Surrogate-model predictions

Within ML-predicted HSE06, F on N's site next to Nb on Ga's site in wurtzite GaN is found to have a binding energy (positive if they attract) (F_N(0) + Nb_Ga(+1) → F_N–Nb_Ga(+1)) of 0.83 eV.